YWIrPt (space group Pmmm, no. 47) by ML-DFT (r2SCAN) => ωp 5.37 eV
KSbClF3 (space group Pbca, no. 61), missing F atom by ML-r2SCAN with HSE06 band edges (remark: further charges may be stable) => (+/0) level relative to the valence band maximum 3.14 eV
OsAs2 (space group Pnnm, no. 58), (110) facet, from the bulk band edges by ML-hybrid DFT (HSE06) => ionization potential (IP) 5.76 eV
AsO2 (space group P-1, no. 2), neutral missing O atom, under oxygen-rich conditions by ML-r2SCAN+rVV10 => E_form 1.88 eV
trigonal Li2ZrF6 (10-10) with a cubic BaF2 (110) overlayer by ML-r2SCAN+rVV10 with HSE06 band edges => VBO (BaF2 relative to Li2ZrF6) 1.21 eV
Sc4C2BiS (space group P-6m2, no. 187) by ML-DFT (r2SCAN) => ωp 3.48 eV
MgS2O6Cl2 (space group P-3, no. 147) by ML-DFT (r2SCAN) => electronic dielectric constant 2.35
Fd-3m SrPd2(100) on F-43m GaAs(110) by ML-r2SCAN+rVV10 (remark: this method failed a lab check) => ideal work of separation 1.58 J m-2
MnSnO3 (space group R3m, no. 160), O vacancy hopping, ion charge: -2, path: the easiest by ML-HSE06 on a learned potential's paths => diffusion barrier 0.81 eV
Na2[B(OF)4]Cl (space group P4/nmm, no. 129) by ML-DFT (r2SCAN) => ε(0) 4.35
Y5Mo2O12 (space group C2, no. 5) by ML-r2SCAN+U => me* 4.9 m₀
amorphous Si62Nb25Zr13 oxide by ML-r2SCAN with HSE06's shift (remark: a learned potential made the glass; this method failed a lab check) => estimated Tauc optical gap 4.78 eV
tetragonal CuGaSe2 (110) with a cubic PtAl (100) overlayer, lattice match 3 by ML-r2SCAN+rVV10 (remark: this method failed a lab check) => ideal work of separation 1.12 J m-2
Ta7NbZn35Si5 (space group P6/mmm, no. 191) by ML-DFT (r2SCAN) => intraband plasma energy at the r2SCAN level 3.11 eV
Y5Ti6Mo4 (space group Pnma, no. 62) by ML-DFT (r2SCAN) => estimated energy gap 0.00 eV
amorphous Si0.667C0.034N0.299:H (13 at.% H, 2.468 g/cm3) by ML-r2SCAN+rVV10 (remark: a learned potential made the glass) => modulus of elasticity 140 GPa
largely disordered Al3Pb/a-Al2O3 interface, with 7 O/nm² at the interface by ML-DFT (r2SCAN) (remark: a learned potential made the glass) => unrelaxed W_sep 2.87 J m-2
amorphous Ga-In-Zn-O (cation ratio Ga:In:Zn = 79:13:8) by ML-r2SCAN+rVV10 (remark: a learned potential made the glass) => energy of formation ΔEf -1.95 eV per atom
Sr3CaMg3PbSe8 (space group R-3m, no. 166) by ML-HSE06 with spin-orbit coupling where it matters, averaged at 300 K => average hole effective mass (HSE06) 0.69 m₀
Ba2GaTe (space group Cmcm, no. 63) by ML-r2SCAN+rVV10 => formation energy -1.25 eV per atom
BaGd2Sc2O7 (space group P42/mnm, no. 136), interstitial Gd by ML-r2SCAN with HSE06 band edges (remark: further charges may be stable) => (+/0) level relative to the valence band maximum 4.75 eV
InZr5S8 (space group C2/m, no. 12) by ML-DFT (r2SCAN) => B0 57 GPa
Ba4Pb2IrO10 (space group Cmce, no. 64) by ML-DFT (r2SCAN) => me* 4.3 m₀
V4Zn4Pt7Rh6Au2 (space group Cmmm, no. 65) by ML-DFT (r2SCAN) => ωp 3.15 eV
LaNdFe2Ir2O12 (space group P312, no. 149) by ML-r2SCAN+U and HSE06 => ε(0) 25.7
Fe3Al8 (space group C2/c, no. 15), (001) facet by ML-DFT (r2SCAN) => work function φ 4.14 eV
AgHg2AlTe4 (space group I-4, no. 82), (105) facet by ML-DFT (r2SCAN) => surface energy γ 0.26 J m-2
V2H on O-terminated diamond(001) by ML-r2SCAN with HSE06 band edges (remark: this method failed a lab check) => ΦBn 3.11 eV
Li4VCd4O5F7 (space group R3) by ML-DFT (r2SCAN) => shear modulus 27.3 GPa
Pm-3m LaMg(110) on P-3m1 SnS2(0001) by ML-r2SCAN+rVV10 (remark: this method failed a lab check) => ideal work of separation 3.57 J m-2
Re3Ti/a-ZrO2 interface, with 2 O/nm² at the interface by ML-DFT (r2SCAN) (remark: a learned potential made the glass) => unrelaxed W_sep 3.69 J m-2
SrZnCr2O8 (space group P-3m1, no. 164) by ML-hybrid DFT (HSE06) => estimated energy gap 3.88 eV